1. NaLa₁₂Pd₂ZnO₂₄ in #146: ML-HSE predicted band gap 0.29 eV
2. ordered SrY₂Ta₁.₅Nb₀.₅O₉ in #2, W_Nb defect: ML-HSE (remark: further charges may be stable) acceptor ionization energy (1−/0) 4.41 eV
3. amorphous In44W23Sn21Zn12 oxide: ML-r2SCAN+rVV10 (remark: a learned potential made the glass) ΔE_form -1.90 eV per atom
4. PbZrₓTi₁₋ₓO₃ (x = 0.25)/PbHfₓTi₁₋ₓO₃ (x = 0.5) heterojunction, strained to Ba₀.₅Sr₀.₅TiO₃ (001): an ML model of a dielectric-dependent hybrid + SOC (remark: this method failed a lab check) valence band offset ΔEv (positive if lower in the second layer) 0.02 eV
5. Hf₅Si₃–GaN(000-1) interface: ML-r2SCAN with HSE06 band edges (remark: this method failed a lab check) Ec − EF at the interface 0.70 eV
6. SrLaYLu3Cu2 in C2/m: ML-r²SCAN ΔEf -0.05 eV per atom
7. amorphous Fe₇₆P₁₈W₆ alloy: ML-r²SCAN (remark: a learned potential made the glass) density 8.12 g/cm3
8. Tl₂BiInSe₄ in #166, (01-18) surface: ML-r²SCAN IP 4.90 eV
9. YNi₅Si₃ in #62, (100) surface: ML-r²SCAN electron work function 3.70 eV
10. Ba₁₀Ti₆MoO₂₆ in #12, (112) surface, from the bulk band edges: ML-r2SCAN+U IP 4.65 eV
11. a-Si₀.₅₅Ti₀.₄₅O₂: ML-r2SCAN+rVV10 (remark: a learned potential made the glass) density 2.78 g/cm3
12. NaGd(CO₃)₂ in #15: ML-r²SCAN hole mass 3.5 mₑ
13. Na2HfS3 in Fddd, (133) surface, from the bulk band edges: ML-r²SCAN IP 5.54 eV
14. Im-3m Nb(110) on Cmcm BaPdS2(110): ML-r2SCAN+rVV10 with HSE06 band edges (remark: this method failed a lab check) Ec − EF at the interface -0.03 eV
15. Ba2YAg5Se6 in C2/m, (10-1) surface, from the bulk band edges: ML-HSE IP 4.88 eV
16. Rb₁₀Al₇Fe₂Te₇S₁₁ in #5: ML-r2SCAN+rVV10 electron effective mass 19.3 mₑ